The following values are all machine-learning estimates of the named functional's results, rather than calculations or measurements. Some random noise has been added.

As for the first-neighbour pair formed by the W_i defect and N substituting for O in rutile TiO2, the defect-pair binding energy (all species neutral, positive for attraction) with ML-HSE06 comes out at 3.2 eV.
We consider Bi on the Se sublattice in the first coordination shell of one Cu atom adsorbed on the sheet in monolayer WSe2 (remark: all defects neutral), for which the ML-HSE06 binding energy is about 1.0 eV.
For a complex of the F-on-O substitution and substitutional Bi on the Ga site at nearest-neighbour separation in crystalline InGaZnO4, with Ga and Zn ordered in rows, the pairing energy (isolated neutral defects minus neutral pair, positive if bound) expected from ML-HSE06 is 1.3 eV.
In ML-HSE06, the pair binding energy associated with Ba on the Hf sublattice immediately neighbouring the Sn-on-Hf substitution in hafnon, HfSiO4 (remark: all defects neutral) is about 0.37 eV.
With exchange and correlation described by ML-HSE06, the defect-pair binding energy for one Zr atom in an interstitial position in the first coordination shell of P at a site normally held by Se in bulk 2H-WSe2 (remark: all defects neutral) is about 2.5 eV.
Next is the As-on-Ga substitution and one Hf atom in an interstitial position on neighbouring sites in zinc-blende GaSb, where ML-HSE06 puts the pair stabilization energy (energy saved by combining two neutral defects into a neutral complex) at about 1.30 eV.
Result for rutile TiO2 containing interstitial C and the Bi_O substitutional defect as nearest neighbours, ML-HSE06 level, pair stabilization energy (energy saved by combining two neutral defects into a neutral complex): -0.4 eV.
Question: For a pair of adjacent defects in Hf0.5Zr0.5O2 in hafnia's polar orthorhombic form, with Hf and Zr in alternate (001) planes comprising one Zn atom in an interstitial position and Mn at an interstitial site, what is the neutral complex binding energy in ML-HSE06? Answer: about 0.4 eV.
Checked the ML-HSE06 pair binding energy (neutral charge states, negative if unbound) for fluorite CeO2 in which a vacancy on the O sublattice has captured an interstitial Ti atom and got 1.75 eV.
The ML-HSE06 pair binding strength (energy by which the neutral pair lies below its separate neutral constituents) for the N-on-O substitution as a nearest neighbour of interstitial Cu in In2O3 (Ia-3) is 2.70 eV.
